Values estimated by a neural network for real and hypothetical materials

Task: estimate the ML-r2SCAN+rVV10 result for Mo<sub>2</sub>S<sub>2</sub>Se<sub>4</sub>W in P3m1.
Answer: hole eff. mass (ab plane) 0.8 m_0

Task: estimate the ML-DFT-r2SCAN result for CaHInSi in P3m1.
Answer: hole eff. mass (ab plane) 0.29 m_0